These calculated values have been blurred a little, so none is exact

| compound | space group | case | method | remark | binding energy (positive if they attract) (La_Hf(-1) + Mg_Hf(+1) → La_Hf–Mg_Hf(0)) [eV] |
|---|---|---|---|---|---|
| polar orthorhombic HfO2 | Pca21 | Mg-on-Hf substitution and La substituting for Hf side by side | approximate HSE06 | the host may rearrange around Mg_Hf(+1) | 1.05 |